Output of a DFT surrogate for known or invented materials (not first-principles results)

When SrHf0.75Ge0.25O3/SrSnO3 on SrTiO3(001) is calculated with an ML model of a dielectric-dependent hybrid with spin–orbit coupling (remark: this method failed a lab check), the conduction band discontinuity ΔE_c (positive if higher in SrSnO3) is -2.31 eV.
When the PbSnO3/AgNbO3 heterojunction, coherently strained to (001)-oriented Sr0.5Pb0.5SnO3 is calculated with an ML model of a dielectric-dependent hybrid with spin–orbit coupling (remark: this method failed a lab check), the conduction band discontinuity ΔE_c (positive if higher in AgNbO3) is -0.59 eV.
We ran an ML model of a dielectric-dependent hybrid with spin–orbit coupling on the SrZrxSn1−xO3 (x = 0.25)/Ba0.5Pb0.5Zr0.75Ge0.25O3 heterojunction, coherently strained to (001)-oriented Ba0.5Pb0.5ZrO3 (remark: this method failed a lab check) and found that its conduction band discontinuity ΔE_c (positive if higher in Ba0.5Pb0.5Zr0.75Ge0.25O3) is 0.42 eV.
When the CaxPb1−xZrO3 (x = 0.5)/Ba0.5Ca0.5Zr0.75Ge0.25O3 heterojunction, coherently strained to (001)-oriented PbZr0.5Ti0.5O3 is calculated with an ML model of a dielectric-dependent hybrid with spin–orbit coupling (remark: this method failed a lab check), the conduction band discontinuity ΔE_c (positive if higher in Ba0.5Ca0.5Zr0.75Ge0.25O3) is -0.11 eV.
When the β-AlInxGa1−xO3 (x = 0.5)/β-(AlxGa1−x)2O3 (x = 0.75) heterojunction, coherently strained to (001)-oriented β-Al0.25Ga1.75O3 is calculated with an ML model of a dielectric-dependent hybrid with spin–orbit coupling (remark: this method failed a lab check), the conduction band discontinuity ΔE_c (positive if higher in β-Al1.5Ga0.5O3) is 1.18 eV.
We ran an ML model of a dielectric-dependent hybrid with spin–orbit coupling on the β-(AlxGa1−x)2O3 (x = 0.75)/β-Lu2S3 heterojunction, coherently strained to (010)-oriented β-Al0.25Ga1.75O3 (remark: this method failed a lab check) and found that its conduction band discontinuity ΔE_c (positive if higher in β-Lu2S3) is -1.24 eV.
We ran an ML model of a dielectric-dependent hybrid with spin–orbit coupling on the BaxCa1−xTiO3 (x = 0.5)/AgTaxNb1−xO3 (x = 0.5) heterojunction, coherently strained to (001)-oriented PbHfO3 (remark: this method failed a lab check) and found that its conduction band discontinuity ΔE_c (positive if higher in AgTa0.5Nb0.5O3) is -0.14 eV.
We ran an ML model of a dielectric-dependent hybrid with spin–orbit coupling on the CaxPb1−xHfO3 (x = 0.5)/LaScO3 heterojunction, coherently strained to (001)-oriented SrTiO3 (remark: this method failed a lab check) and found that its conduction band discontinuity ΔE_c (positive if higher in LaScO3) is 0.80 eV.
We ran an ML model of a dielectric-dependent hybrid with spin–orbit coupling on the LaAlxSc1−xO3 (x = 0.5)/SrZrxHf1−xO3 (x = 0.5) heterojunction, coherently strained to (001)-oriented KNbO3 (remark: this method failed a lab check) and found that its conduction band discontinuity ΔE_c (positive if higher in SrZr0.5Hf0.5O3) is -0.68 eV.
When the SrZrxTi1−xO3 (x = 0.75)/SrHfxTi1−xO3 (x = 0.25) heterojunction, coherently strained to (001)-oriented SrSnO3 is calculated with an ML model of a dielectric-dependent hybrid with spin–orbit coupling (remark: this method failed a lab check), the conduction band discontinuity ΔE_c (positive if higher in SrHf0.25Ti0.75O3) is -0.74 eV.
We ran an ML model of a dielectric-dependent hybrid with spin–orbit coupling on the β-(AlxGa1−x)2O3 (x = 0.75)/β-(AlxGa1−x)2O3 (x = 0.375) heterojunction, coherently strained to (010)-oriented β-Al0.25Ga1.75O3 (remark: this method failed a lab check) and found that its conduction band discontinuity ΔE_c (positive if higher in β-Al0.75Ga1.25O3) is -0.71 eV.
When the β-(AlxGa1−x)2O3 (x = 0.25)/β-(AlxIn1−x)2O3 (x = 0.75) heterojunction, coherently strained to (−201)-oriented β-Al0.25In0.25Ga1.5O3 is calculated with an ML model of a dielectric-dependent hybrid with spin–orbit coupling (remark: this method failed a lab check), the conduction band discontinuity ΔE_c (positive if higher in β-Al1.5In0.5O3) is 0.71 eV.
When CaZr0.25Hf0.75O3/SrZrO3 on Ba0.5Pb0.5TiO3(001) is calculated with an ML model of a dielectric-dependent hybrid with spin–orbit coupling (remark: this method failed a lab check), the conduction band discontinuity ΔE_c (positive if higher in SrZrO3) is -0.66 eV.
We ran an ML model of a dielectric-dependent hybrid with spin–orbit coupling on the AgNbxSb1−xO3 (x = 0.75)/NaTaxNb1−xO3 (x = 0.75) heterojunction, coherently strained to (001)-oriented PbTiO3 (remark: this method failed a lab check) and found that its conduction band discontinuity ΔE_c (positive if higher in NaTa0.75Nb0.25O3) is 0.64 eV.
We ran an ML model of a dielectric-dependent hybrid with spin–orbit coupling on KTaO3/LaScO3 on BaSnO3(001) (remark: this method failed a lab check) and found that its conduction band discontinuity ΔE_c (positive if higher in LaScO3) is 2.42 eV.
We ran an ML model of a dielectric-dependent hybrid with spin–orbit coupling on the Sr0.5Pb0.5Hf0.5Ge0.5O3/BaTixGe1−xO3 (x = 0.25) heterojunction, coherently strained to (001)-oriented LaAl0.75In0.25O3 (remark: this method failed a lab check) and found that its conduction band discontinuity ΔE_c (positive if higher in BaTi0.25Ge0.75O3) is -1.57 eV.
When the SrHfO3/Ba0.5Sr0.5Hf0.75Sn0.25O3 heterojunction, coherently strained to (001)-oriented KNbO3 is calculated with an ML model of a dielectric-dependent hybrid with spin–orbit coupling (remark: this method failed a lab check), the conduction band discontinuity ΔE_c (positive if higher in Ba0.5Sr0.5Hf0.75Sn0.25O3) is 0.12 eV.
We ran an ML model of a dielectric-dependent hybrid with spin–orbit coupling on the BaxSr1−xHfO3 (x = 0.5)/LaAlxY1−xO3 (x = 0.5) heterojunction, coherently strained to (001)-oriented BaSnO3 (remark: this method failed a lab check) and found that its conduction band discontinuity ΔE_c (positive if higher in LaAl0.5Y0.5O3) is 0.98 eV.
We ran an ML model of a dielectric-dependent hybrid with spin–orbit coupling on the β-(AlxGa1−x)2O3 (x = 0.25)/β-Al1.25In0.5Ga0.25O3 heterojunction, coherently strained to (−201)-oriented β-In0.25Ga1.75O3 (remark: this method failed a lab check) and found that its conduction band discontinuity ΔE_c (positive if higher in β-Al1.25In0.5Ga0.25O3) is 0.39 eV.
We ran an ML model of a dielectric-dependent hybrid with spin–orbit coupling on the PbTiO3/BiInO3 heterojunction, coherently strained to (001)-oriented SrTiO3 (remark: this method failed a lab check) and found that its conduction band discontinuity ΔE_c (positive if higher in BiInO3) is 0.95 eV.
When the β-AlxIn1−xGaO3 (x = 0.5)/β-Al0.25In0.25Ga1.5O3 heterojunction, coherently strained to (001)-oriented β-Al0.5Ga1.5O3 is calculated with an ML model of a dielectric-dependent hybrid with spin–orbit coupling (remark: this method failed a lab check), the conduction band discontinuity ΔE_c (positive if higher in β-Al0.25In0.25Ga1.5O3) is 0.08 eV.
We ran an ML model of a dielectric-dependent hybrid with spin–orbit coupling on the BaTixGe1−xO3 (x = 0.5)/PbTiO3 heterojunction, coherently strained to (001)-oriented KTaO3 (remark: this method failed a lab check) and found that its conduction band discontinuity ΔE_c (positive if higher in PbTiO3) is -0.86 eV.
We ran an ML model of a dielectric-dependent hybrid with spin–orbit coupling on the β-AlInxGa1−xO3 (x = 0.5)/β-Al1.25In0.5Ga0.25O3 heterojunction, coherently strained to (001)-oriented β-Al1.25In0.5Ga0.25O3 (remark: this method failed a lab check) and found that its conduction band discontinuity ΔE_c (positive if higher in β-Al1.25In0.5Ga0.25O3) is 0.31 eV.
When the β-(InxGa1−x)2O3 (x = 0.25)/β-(AlxGa1−x)2O3 (x = 0.75) heterojunction, coherently strained to (001)-oriented β-Ga2O3 is calculated with an ML model of a dielectric-dependent hybrid with spin–orbit coupling (remark: this method failed a lab check), the conduction band discontinuity ΔE_c (positive if higher in β-Al1.5Ga0.5O3) is 1.58 eV.
When KTa0.75Sb0.25O3/LaSc0.25Y0.75O3 on SrGeO3(001) is calculated with an ML model of a dielectric-dependent hybrid with spin–orbit coupling (remark: this method failed a lab check), the conduction band discontinuity ΔE_c (positive if higher in LaSc0.25Y0.75O3) is 2.80 eV.
We ran an ML model of a dielectric-dependent hybrid with spin–orbit coupling on the β-AlGaO3/β-AlInxGa1−xO3 (x = 0.5) heterojunction, coherently strained to (001)-oriented β-Ga2O3 (remark: this method failed a lab check) and found that its conduction band discontinuity ΔE_c (positive if higher in β-AlIn0.5Ga0.5O3) is -0.75 eV.
When LaGaO3/AgSbO3 on BaSn0.25Ti0.75O3(001) is calculated with an ML model of a dielectric-dependent hybrid with spin–orbit coupling (remark: this method failed a lab check), the conduction band discontinuity ΔE_c (positive if higher in AgSbO3) is -3.69 eV.
We ran an ML model of a dielectric-dependent hybrid with spin–orbit coupling on La0.5Bi0.5YO3/CaHf0.25Sn0.75O3 on K0.5Ag0.5TaO3(001) (remark: this method failed a lab check) and found that its conduction band discontinuity ΔE_c (positive if higher in CaHf0.25Sn0.75O3) is -0.11 eV.
We ran an ML model of a dielectric-dependent hybrid with spin–orbit coupling on the β-AlGaO3/β-Ga2O3 heterojunction, coherently strained to (010)-oriented β-Al0.75In0.5Ga0.75O3 (remark: this method failed a lab check) and found that its conduction band discontinuity ΔE_c (positive if higher in β-Ga2O3) is -1.02 eV.
We ran an ML model of a dielectric-dependent hybrid with spin–orbit coupling on the β-AlInxGa1−xO3 (x = 0.25)/β-Al0.5In0.25Ga1.25O3 heterojunction, coherently strained to (001)-oriented β-Al0.5Ga1.5O3 (remark: this method failed a lab check) and found that its conduction band discontinuity ΔE_c (positive if higher in β-Al0.5In0.25Ga1.25O3) is -0.35 eV.
We ran an ML model of a dielectric-dependent hybrid with spin–orbit coupling on CaSnO3/LaGa0.25Y0.75O3 on NaSbO3(001) (remark: this method failed a lab check) and found that its conduction band discontinuity ΔE_c (positive if higher in LaGa0.25Y0.75O3) is 2.03 eV.
We ran an ML model of a dielectric-dependent hybrid with spin–orbit coupling on PbZr0.5Ge0.5O3/NaSbO3 on BaGeO3(001) (remark: this method failed a lab check) and found that its conduction band discontinuity ΔE_c (positive if higher in NaSbO3) is -1.48 eV.